Output of a DFT surrogate for materials that may not exist:

When rhombohedral VSn2La12LiO24 [R3, No. 146] is calculated with ML-r2SCAN+U, the average linear thermal expansion coefficient at 300 K is 9 10⁻⁶/K.

We ran ML-r2SCAN on orthorhombic Cr3Se4 (chromium selenide) [Immm, No. 71] and found that its average linear thermal expansion coefficient at 300 K is 13 10⁻⁶/K.

We ran ML-r2SCAN on orthorhombic Fe2Si2O7 [Cmmm, No. 65] and found that its average linear thermal expansion coefficient at 300 K is 4 10⁻⁶/K.

When cubic ordered AlP0.75As0.25 [P-43m, No. 215] is calculated with ML-r2SCAN+rVV10, the average linear thermal expansion coefficient at 300 K is 4 10⁻⁶/K.